Estimated by a model fitted to DFT

ML-estimated hybrid DFT (HSE06) predicts that As on O's site next to a vacancy of O in rhombohedral LaAlO3 [R-3c] has a binding energy Eb for (As_O–V_O)^••••••• formed from As_O^••••• + V_O^•• (positive if bound) of -0.75 eV.